Task: estimate the ML-r2SCAN result for (Ti,P)Ox-inserted amorphous SiO2/HfO2 (inserted cations: 75% Ti, 25% P) (remark: a learned potential made the glass; this method failed a lab check; the HfO2 is largely crystalline).
Answer: threshold shift -0.207 V

Task: estimate the ML-r2SCAN result for (Ta,In)Ox-inserted amorphous SiO2/HfO2 (inserted cations: 75% Ta, 25% In) (remark: a learned potential made the glass; this method failed a lab check; the HfO2 is largely crystalline).
Answer: threshold shift -0.159 V

Task: estimate the ML-r2SCAN result for (V,In)Ox-inserted amorphous SiO2/HfO2 (inserted cations: 75% V, 25% In) (remark: a learned potential made the glass; this method failed a lab check; the HfO2 is largely crystalline).
Answer: threshold shift -0.179 V

Q: What does ML-r2SCAN give for (W,Nb)Ox-inserted amorphous SiO2/HfO2 (inserted cations: 75% W, 25% Nb) (remark: a learned potential made the glass; this method failed a lab check; the HfO2 is largely crystalline)?
A: The threshold shift is -0.204 V.

Q: What does ML-r2SCAN give for amorphous SiO2/HfO2 with an oxide layer of 50% Ag and 50% Y (remark: a learned potential made the glass; this method failed a lab check; the HfO2 is largely crystalline)?
A: The threshold shift is -0.855 V.

Task: estimate the ML-r2SCAN result for amorphous SiO2/HfO2 with an oxide layer of 50% Tb and 50% Tl (remark: a learned potential made the glass; this method failed a lab check; the HfO2 is largely crystalline).
Answer: threshold shift -0.804 V

Task: estimate the ML-r2SCAN result for (Cs,Lu)Ox-inserted amorphous SiO2/HfO2 (inserted cations: 75% Cs, 25% Lu) (remark: a learned potential made the glass; this method failed a lab check; the HfO2 is largely crystalline).
Answer: threshold shift -1.739 V

Task: estimate the ML-r2SCAN result for (Sc,Nb)Ox-inserted amorphous SiO2/HfO2 (inserted cations: 50% Sc, 50% Nb) (remark: a learned potential made the glass; this method failed a lab check; the HfO2 is largely crystalline).
Answer: threshold shift -0.106 V

Q: What does ML-r2SCAN give for (Sm,Zr)Ox-inserted amorphous SiO2/HfO2 (inserted cations: 75% Sm, 25% Zr) (remark: a learned potential made the glass; this method failed a lab check; the HfO2 is largely crystalline)?
A: The threshold shift is -0.396 V.

Q: What does ML-r2SCAN give for (Ca,B)Ox-inserted amorphous SiO2/HfO2 (inserted cations: 75% Ca, 25% B) (remark: a learned potential made the glass; this method failed a lab check; the HfO2 is largely crystalline)?
A: The threshold shift is -0.719 V.

Q: What does ML-r2SCAN give for (La,Zr)Ox-inserted amorphous SiO2/HfO2 (inserted cations: 50% La, 50% Zr) (remark: a learned potential made the glass; this method failed a lab check; the HfO2 is largely crystalline)?
A: The threshold shift is -0.400 V.

Q: What does ML-r2SCAN give for (Ho,Lu)Ox-inserted amorphous SiO2/HfO2 (inserted cations: 50% Ho, 50% Lu) (remark: a learned potential made the glass; this method failed a lab check; the HfO2 is largely crystalline)?
A: The threshold shift is -0.287 V.

Q: What does ML-r2SCAN give for SiO2/HfO2 (amorphous, oxide dipole layer with Nb/Sc = 50/50, Nb + Sc dose: 10.9×10¹⁴ atoms/cm²) (remark: a learned potential made the glass; this method failed a lab check; the HfO2 is largely crystalline)?
A: The threshold shift is -0.110 V.

Q: What does ML-r2SCAN give for an amorphous SiO2/HfO2 gate stack with 10.9×10¹⁴ cations/cm² in its WO_x dipole layer (remark: a learned potential made the glass; this method failed a lab check; the HfO2 is largely crystalline)?
A: The threshold shift is -0.222 V.

Task: estimate the ML-r2SCAN result for amorphous SiO2/HfO2 with an oxide layer of 50% Mg and 50% Zr (remark: a learned potential made the glass; this method failed a lab check; the HfO2 is largely crystalline).
Answer: threshold shift -0.186 V

Q: What does ML-r2SCAN give for (Be,Po)Ox-inserted amorphous SiO2/HfO2 (inserted cations: 75% Be, 25% Po) (remark: a learned potential made the glass; this method failed a lab check; the HfO2 is largely crystalline)?
A: The threshold shift is -0.409 V.

Q: What does ML-r2SCAN give for (Ti,Y)Ox-inserted amorphous SiO2/HfO2 (inserted cations: 50% Ti, 50% Y) (remark: a learned potential made the glass; this method failed a lab check; the HfO2 is largely crystalline)?
A: The threshold shift is -0.182 V.

Task: estimate the ML-r2SCAN result for (Zr,Pa)Ox-inserted amorphous SiO2/HfO2 (inserted cations: 75% Zr, 25% Pa) (remark: a learned potential made the glass; this method failed a lab check; the HfO2 is largely crystalline).
Answer: threshold shift -0.096 V

Q: What does ML-r2SCAN give for amorphous SiO2/HfO2 with an oxide layer of 75% Sr and 25% Hg (remark: a learned potential made the glass; this method failed a lab check; the HfO2 is largely crystalline)?
A: The threshold shift is -1.199 V.

Task: estimate the ML-r2SCAN result for amorphous SiO2/HfO2 with an oxide layer of 75% Na and 25% Mg (remark: a learned potential made the glass; this method failed a lab check; the HfO2 is largely crystalline).
Answer: threshold shift -1.325 V

Task: estimate the ML-r2SCAN result for amorphous SiO2/HfO2 with an oxide layer of 75% Te and 25% Be (remark: a learned potential made the glass; this method failed a lab check; the HfO2 is largely crystalline).
Answer: threshold shift -0.705 V

Q: What does ML-r2SCAN give for amorphous SiO2/HfO2 with an oxide layer of 75% Zr and 25% Sn (remark: a learned potential made the glass; this method failed a lab check; the HfO2 is largely crystalline)?
A: The threshold shift is -0.140 V.

Q: What does ML-r2SCAN give for amorphous SiO2/HfO2 with an oxide layer of 75% Ce and 25% Sm (remark: a learned potential made the glass; this method failed a lab check; the HfO2 is largely crystalline)?
A: The threshold shift is -0.476 V.

Task: estimate the ML-r2SCAN result for an amorphous SiO2/HfO2 gate stack with 3.6×10¹⁴ cations/cm² in its TmO_x dipole layer (remark: a learned potential made the glass; this method failed a lab check; the HfO2 is largely crystalline).
Answer: threshold shift -0.244 V

Q: What does ML-r2SCAN give for (Tc,Ge)Ox-inserted amorphous SiO2/HfO2 (inserted cations: 50% Tc, 50% Ge) (remark: a learned potential made the glass; this method failed a lab check; the HfO2 is largely crystalline)?
A: The threshold shift is -0.165 V.

Q: What does ML-r2SCAN give for (Hg,Zr)Ox-inserted amorphous SiO2/HfO2 (inserted cations: 50% Hg, 50% Zr) (remark: a learned potential made the glass; this method failed a lab check; the HfO2 is largely crystalline)?
A: The threshold shift is -0.564 V.

Q: What does ML-r2SCAN give for (Mg,Li)Ox-inserted amorphous SiO2/HfO2 (inserted cations: 75% Mg, 25% Li) (remark: a learned potential made the glass; this method failed a lab check; the HfO2 is largely crystalline)?
A: The threshold shift is -0.532 V.

Task: estimate the ML-r2SCAN result for (Sr,Yb)Ox-inserted amorphous SiO2/HfO2 (inserted cations: 50% Sr, 50% Yb) (remark: a learned potential made the glass; this method failed a lab check; the HfO2 is largely crystalline).
Answer: threshold shift -0.763 V

Q: What does ML-r2SCAN give for (Y,Ra)Ox-inserted amorphous SiO2/HfO2 (inserted cations: 75% Y, 25% Ra) (remark: a learned potential made the glass; this method failed a lab check; the HfO2 is largely crystalline)?
A: The threshold shift is -0.636 V.

Task: estimate the ML-r2SCAN result for (U,Zr)Ox-inserted amorphous SiO2/HfO2 (inserted cations: 50% U, 50% Zr) (remark: a learned potential made the glass; this method failed a lab check; the HfO2 is largely crystalline).
Answer: threshold shift -0.174 V

Q: What does ML-r2SCAN give for an amorphous SiO2–HfO2 dielectric stack incorporating an interlayer of sodium oxide (remark: a learned potential made the glass; this method failed a lab check; the HfO2 is largely crystalline)?
A: The threshold shift is -1.634 V.

Task: estimate the ML-r2SCAN result for (P,B)Ox-inserted amorphous SiO2/HfO2 (inserted cations: 75% P, 25% B) (remark: a learned potential made the glass; this method failed a lab check; the HfO2 is largely crystalline).
Answer: threshold shift -0.428 V